# Values estimated by a neural network for possibly hypothetical materials

- C13H8Sr2ClNO (P-1): ML-r2SCAN+rVV10 hole mass 7.5 m_e